Estimates, from a fitted model

# ML-estimated elastic constant C33 [GPa]; ML-estimated Young's modulus [GPa]
NiBrF = 37.5, 49.1
In₂Mo₀.₁Te₀.₉O₆ = 305, 193
ZrMgF6 = 152, 100
Rb₃AsCl₈ (P6₃mc) = 24.2, 15.0
B₆As₀.₉₆Sb₀.₀₄ = 336, 384
LuB₂Pd₂N = 317, 196
ScSe₃ = 73, 57
NiH₂ (nickel(II) hydride) = 221, 158
W₂Cr (P6/mmm) = 480, 351
Tm₀.₀₅Ce₀.₉₅ = 52, 32.9
AgGa₀.₈Al₀.₂Se₂ = 70, 48.7
Mo5In3 = 271, 197
VSb₉O₂₅ = 255, 175
Fe₂CeSi₂ = 178, 177
Hg₂CaC₄N₄ = 51, 21.6
Sr₂SiS₄ = 77, 49.9
Cd₀.₀₇Mg₀.₉₃CO₃ = 146, 150
Na₂Cs = 7.2, 3.88
NiBrCl = 23.1, 31.7
CuSi₂ = 213, 140
LuSr = 33.4, 30.3
W₂PdF₁₀ = 45.4, 29.5
Co0.96Fe0.04 (P63/mmc) = 331, 203